# Machine-learning estimates for possibly hypothetical materials (not calculations)

[ML-r²SCAN] Lu2Ti2O7 (space group Fd-3m), (111) surface: predicted surface band gap = 2.80 eV
[ML-r²SCAN] Be2Fe2Y (space group I4/mmm, no. 139): mean imaginary dielectric constant ε₂ due to interband transitions at wavelengths of 800 to 2500 nm = 36.1
[ML-r2SCAN+rVV10 and r2SCAN] Ge2As2S6 (space group Pc, no. 7): maximum longitudinal piezoelectric strain coefficient = 31.8 pC/N
[ML-r²SCAN] Ti2MgPdIr2Hf3 (space group Amm2, no. 38): V/N = 17.6 Å3/atom
[ML-r²SCAN] HfCu2Zn3 (space group P63/mmc): ħω_p (max) = 5.22 eV
[ML-r2SCAN+rVV10] lead chlorofluoride (space group P4/nmm, no. 129): V/N = 20.2 Å3/atom
[ML-r2SCAN+rVV10] Rb3NaCe2Te6 (space group C2/m): ΔE to next CB (same spin) = 0.00 eV
[ML-r2SCAN+rVV10 shifted to the HSE06 gap] MgLaRbBr6 (space group P-31c, no. 163): refractive index n_c at 589 nm = 1.72
[ML-r²SCAN] Ti2Cr3Si3 (space group P42/nmc): modulus of elasticity in tension = 256 GPa
[ML-r²SCAN] La2Mg7Cr7Ge10 (space group Imm2): interband ε_2 at 1 eV = 20.5
[ML-r²SCAN] Ti3Rh3Ca2 (space group Pmmm, no. 47): R(633 nm) = 52.0 %
[ML-r²SCAN] Cu2OsNa3F6 (space group C2/m, no. 12): electron density-of-states effective mass = 5.5 mₑ